Estimates, from a fitted model

# ML-estimated average atomic volume [Å³/atom]; ML-estimated energy of formation [eV/atom]; ML-estimated melting point [kelvin]
ScAlCo, 15.84 -0.52 1484
Ce0.25Nd0.75 (space group P63/mmc), 33.8 -0.05 1159
Ba3InB3F6 (space group P63/m, No. 176), 17.31 -2.97 1232
Ca4Mg6Sr3Al4O19, 11.88 -3.26 1999
Os2Sn0.92Pt0.08C10Cl2O10, 18.90 -0.70 726
Ba5Cr3F19, 15.06 -3.71 1332
Sr5Ga5Sn, 28.7 -0.52 1224
LiYI4O12, 14.83 -1.03 840
Ba2GdO6V, 15.89 -3.24 2061
Na4EuAs2, 26.3 -0.78 1150
Cs2F6SiTl, 20.3 -3.00 773
K2B10Ag2O17, 12.14 -2.39 970
KGaC3F5, 14.76 -1.77 563
TbTiSn, 23.6 -0.64 1938
La3Nd2In3Br, 30.5 -0.82 1501
Mn2TlS3, 22.3 -0.79 1214
Na2Co3O(SO4)3, 11.69 -1.69 1094
K3CuSi4, 27.7 -0.16 953
Nd3HfSb5, 26.9 -1.11 1867
TlCoBi0.2P0.8O4F, 13.15 -1.86 1158
ZnV3AgO9, 13.54 -2.05 1083
Ca5Sn6Pd6, 22.3 -0.81 1314
Zn0.96Sr0.04WN2, 10.35 -0.49 1967
CdH4N4O6S2, 11.15 -0.64 514